cubic SnSi2N4 [Fd-3m], oxygen replacing nitrogen / an ML model of the study of a defect (r2SCAN+rVV10, against HSE06's band edges) (remark: further charges may be stable) / defect formation enthalpy at mid-gap EF under the growth conditions most favourable to the defect: 0.7 eV
cubic Pb2Lu2O7 (lead lutetium oxide) [Fd-3m] / ML-r²SCAN / effective hole mass: 1.9 m0